Calculated results with some random noise added

According to approximate HSE06, a V(N)-V(Si) pair in disilicon dinitride oxide (Si2N2O) (Cmc2_1) (remark: v_N–v_Si can rearrange into a lower defect; v_N can rearrange into a lower defect; v_Si can rearrange into a lower defect) has an E_bind ((V(N)–V(Si))^{×} from V(N)^{•} + V(Si)′, energy cost of separating the pair) of 4.49 eV.

According to approximate HSE06, a Ge(Si)-Cl(i) pair in silicon (Si) has an E_bind (Fermi energy at the valence band edge, energy cost of separating the pair) of -0.17 eV.

At the approximate HSE06 level, V(Ti)-mediated Ge(Ti) diffusion in rutile titanium dioxide (4- charge state) shows a barrier to migration in the [0 0 1] direction of 1.9 eV.

At the approximate HSE06 level, a Mg(Zn)-V(Ga) pair in IGZO (InGaZnO4) (P2/m) (ordered alloy) (remark: the host may rearrange around Mg_Zn–v_Ga(0)) shows a (0/3-) CTL above the VBM of 1.4 eV.

According to approximate HSE06, a Ga(Si)-Na(i) pair in alpha-quartz silica (remark: the host may rearrange around Ga_Si–Na_i(-2); Ga_Si–Na_i(-2) may not be converged; some electrons of Ga_Si–Na_i(-2) may be the host's own; the host may rearrange around Na_i(-1)) has an E_bind ((Ga(Si)–Na(i))′′ from Ga(Si)′ + Na(i)′, energy cost of separating the pair) of 0.45 eV.

At the approximate HSE06 level, Ge on La's site next to a vacancy of O in hexagonal La2O3 (P-3m1) shows an E_bind (neutral defects, energy cost of separating the pair) of 2.47 eV.

At the approximate HSE06 level, interstitial titanium (Ti(i)) diffusion in polar orthorhombic hafnium oxide (4+ charge state) shows a barrier to migration in the [0 0 1] direction of 2.87 eV.

At the approximate HSE06 level, a H(i)-H(i) pair in aluminum nitride (AlN) shows a (0/2-) CTL above the VBM of 4.24 eV.